| Crystal | Space group | Method | Remark | Result |
|---|---|---|---|---|
| ScNiGa2 | Cmcm, no. 63 | ML-r²SCAN | - | average linear thermal expansivity at T = 300 K 12 ppm/K |
| bilayer Bi3Cl4 | - | ML-r2SCAN+rVV10 | this method failed a lab check | separation energy per unit area 0.23 J/m² |